Estimates, from a fitted model

# ML-estimated thermal conductivity [W/mK]; ML-estimated Debye temperature [K]; ML-estimated volume per atom [Å³ per atom]
intermetallic Cu3ScSr3, 20 184 29
Cs2Na3GaO4, 1.3 283 17.7
Y0.97Sc0.03VO4, 9 477 13.2
Ni0.8Ti0.2CoSb (nickel titanium cobalt antimonide), 4.9 360 15.5
ZnMoN2 (zinc molybdenum nitride), 18 567 10.0
CsMn2Br5 (cesium manganese bromide), 0.73 128 33
Cu0.55Ag0.4In0.99Al0.01Te2 (I-42d), 1.6 177 31
Nd2SiS5, 1.4 304 22
Ca4.99Nd0.01P3O12F, 2.0 552 12.5
Gd2 Hg1 Te4, 0.78 148 33
Hf5B3 (hafnium boride), 27 370 15.0
Ag2 Se4 Sn1 Sr1, 0.49 164 27
BaZnCdSb2 (barium zinc cadmium antimonide), 1.2 204 30
Ge3 Na15 Nd1 P10, 1.4 314 23
CoBiS (cobalt bismuth sulfide), 3.3 289 18.3
Cs2AgSb (cesium silver antimonide), 0.63 110 41